Output of a DFT surrogate for known or invented materials (not calculations).

According to ML-r2SCAN, GaLu17O36 (I-4m2, tetragonal) has an enthalpy of formation of -3.06 eV atom⁻¹. According to ML-r2SCAN with HSE06's shift, Sr0.55Ca0.45O glass (remark: a learned potential made the glass; this method failed a lab check) has an estimated E_g (Tauc) of 3.84 eV. According to ML-r2SCANh, ordered ZnI2.5Br0.5 (C2, monoclinic) has a static dielectric constant of 6.6. At the ML-r2SCAN with hybrid band edges level, amorphous Nb0.7P0.3O2.5 on an InGaSb2 substrate (remark: a learned potential made the glass; this method failed a lab check) shows an electron barrier from the semiconductor into the insulator of 1.52 eV. At the ML-r2SCAN level, the (110) surface of NaAlW2N4 (P-42m) shows a surface energy σ of 2.07 J/m2. According to ML-r2SCAN+rVV10, the Ir(001)/C40-type VSi2(0001) interface (remark: this method failed a lab check) has an interfacial work of separation of 5.58 J/m2. According to ML-r2SCAN, TiBeB2 (Pnma) has a bulk modulus of 210 GPa. According to ML-HSE06 with spin–orbit coupling, the interface of AlP0.0625As0.9375 with In0.8125Al0.1875As on a (001) InP substrate (remark: this method failed a lab check) has an electron barrier from the first layer into the second layer of -0.49 eV. At the ML-r2SCAN level, TaBeSi (P63/mmc, hexagonal) shows an orientation-averaged linear expansion coefficient α(300 K) of 7.7 ppm/°C. At the ML-HSE06 level, a substitutional As impurity at the Se site in Li2MnHf2Se6 (C2/m, monoclinic) (remark: further charges may be stable) shows a (0/−1) level relative to the valence band maximum of 0.40 eV. At the ML-r2SCAN+rVV10 level, a film of cubic Cu(111) on hexagonal WS2(0001) (remark: this method failed a lab check) shows an interfacial work of separation of 0.85 J/m2. At the ML-r2SCAN level, La2Sb6GaB (I4mm, tetragonal) shows a ħω_p of 4.41 eV. According to ML-r2SCAN, NdAuPd (Pnma, orthorhombic) has a G of 25.4 GPa. According to ML-r2SCAN+rVV10, Rb3Ag2PdCl9 (P-3m1, trigonal) has a ħω_p of 1.84 eV. According to ML-r2SCAN, Pd4RhIn12 (Im-3m, cubic) has a room-temperature resistivity of 12.9 micro-ohm cm. According to ML-r2SCAN+U+rVV10, VY2F4 (P2/m, monoclinic) has a m_h of 3.06 m0.